Surrogate-model predictions (not first-principles results):

With ML-HSE06 hybrid DFT, we obtain for the (010) surface of K2Rb2SnS4 [Fddd] (from the bulk band edges) an ionisation energy of 4.78 eV.
With ML-RPBE, we obtain for a (111)-oriented Sc3Si surface [Pm-3m, cubic] a RPBE adsorption energy of S of -3.50 eV.
With ML-r2SCAN meta-GGA, we obtain for Bi3Sn4 [P4/mmm, tetragonal] a predicted VBM–CBM gap of 0.00 eV.
With ML-r2SCAN+rVV10 with HSE06 band edges, we obtain for a film of InBi(001) (P4/nmm) on MgO(100) (Fm-3m) (remark: this method failed a lab check) an n-type barrier height of 4.57 eV.